Machine-learning estimates for real and hypothetical materials (not simulated directly)

MgSrTe2 (P-4m2) by ML-r2SCAN and r2SCAN+rVV10 => wavenumber of the highest-lying longitudinal polar phonon 280 cm^-1
PbBiO3Cl (Pnma) by ML-r2SCAN+rVV10 and r2SCAN => wavenumber of the highest-lying longitudinal polar phonon 661 cm^-1
BiSbS3 (Pnma) by ML-r2SCAN and r2SCAN+rVV10 => wavenumber of the highest-lying longitudinal polar phonon 314 cm^-1
MoIBrO2 (Pm) by ML-r2SCAN and r2SCAN+rVV10 => wavenumber of the highest-lying longitudinal polar phonon 866 cm^-1
MgTiF6 (P-1) by ML-PBEsol+U => wavenumber of the highest-lying longitudinal polar phonon 741 cm^-1
Zr2FeCuSb2 (R3m) by ML-r2SCAN meta-GGA => wavenumber of the highest-lying longitudinal polar phonon 273 cm^-1
SrCu(SO4)(OH)2 (P21/m) by ML-r2SCAN+rVV10 and HSE06 => wavenumber of the highest-lying longitudinal polar phonon 3738 cm^-1
ordered Mg0.5Zn0.5Te (Cm) by ML-r2SCAN and r2SCAN+rVV10 => wavenumber of the highest-lying longitudinal polar phonon 292 cm^-1
Ru7ZrO16 (P1) by ML-r2SCAN meta-GGA => wavenumber of the highest-lying longitudinal polar phonon 774 cm^-1
Cr3Si4O12 (C2) by ML-r2SCAN+U and HSE06 => wavenumber of the highest-lying longitudinal polar phonon 1199 cm^-1
Rb2Si2Te2S3 (P-42m) by ML-r2SCAN+rVV10 and r2SCAN => wavenumber of the highest-lying longitudinal polar phonon 573 cm^-1
AgIn4GaTe8 (P-42m) by ML-r2SCAN+rVV10 and r2SCAN => wavenumber of the highest-lying longitudinal polar phonon 208 cm^-1
CdPtTeO6 (P-31c) by ML-r2SCAN and HSE06 => wavenumber of the highest-lying longitudinal polar phonon 703 cm^-1
Cs2MnSe2 (Ibam) by ML-r2SCAN+rVV10 and HSE06 => wavenumber of the highest-lying longitudinal polar phonon 232 cm^-1
Rb2NiTeO6 (P-3m1) by ML-r2SCAN meta-GGA => wavenumber of the highest-lying longitudinal polar phonon 717 cm^-1
Cs2PtF6 (P321) by ML-r2SCAN meta-GGA => wavenumber of the highest-lying longitudinal polar phonon 600 cm^-1
Rb3GaO3 (C2/m) by ML-r2SCAN meta-GGA => wavenumber of the highest-lying longitudinal polar phonon 644 cm^-1
ordered CsCaYTe1.5S1.5 (P21/m) by ML-r2SCAN+rVV10 and r2SCAN => wavenumber of the highest-lying longitudinal polar phonon 317 cm^-1
InSnSe3 (P-31m) by ML-r2SCAN+rVV10 and r2SCAN => wavenumber of the highest-lying longitudinal polar phonon 244 cm^-1
BaCaPdO3 (C2/m) by ML-r2SCAN meta-GGA => wavenumber of the highest-lying longitudinal polar phonon 673 cm^-1
Mg(SH)F (Pnma) by ML-r2SCAN meta-GGA => wavenumber of the highest-lying longitudinal polar phonon 2976 cm^-1
SrTi2O5 (Pmmn) by ML-r2SCAN meta-GGA => wavenumber of the highest-lying longitudinal polar phonon 958 cm^-1
Th4UCr2FeO14 (C2/c) by ML-PBEsol+U => wavenumber of the highest-lying longitudinal polar phonon 694 cm^-1
AgGaCr4Se8 (F-43m) by ML-r2SCAN and HSE06 => wavenumber of the highest-lying longitudinal polar phonon 295 cm^-1
Lu5Bi11O24 (P1) by ML-r2SCAN meta-GGA => wavenumber of the highest-lying longitudinal polar phonon 678 cm^-1
BaTi11O20 (P-1) by ML-r2SCAN+U and HSE06 => wavenumber of the highest-lying longitudinal polar phonon 795 cm^-1
Co(NH3)2Br2 (C2/m) by ML-r2SCAN+U+rVV10 and HSE06 => wavenumber of the highest-lying longitudinal polar phonon 3616 cm^-1
BrClO2F6 (Ama2) by ML-r2SCAN+rVV10 and r2SCAN => wavenumber of the highest-lying longitudinal polar phonon 1109 cm^-1
KIBr (C2/m) by ML-r2SCAN+rVV10 and r2SCAN => wavenumber of the highest-lying longitudinal polar phonon 180 cm^-1
NaV7In7O23 (R32) by ML-r2SCAN+U and HSE06 => wavenumber of the highest-lying longitudinal polar phonon 777 cm^-1
CuGaCr4Se8 (F-43m) by ML-r2SCAN and HSE06 => wavenumber of the highest-lying longitudinal polar phonon 299 cm^-1
K7Rb7GeS8 (P1) by ML-r2SCAN+rVV10 and r2SCAN => wavenumber of the highest-lying longitudinal polar phonon 273 cm^-1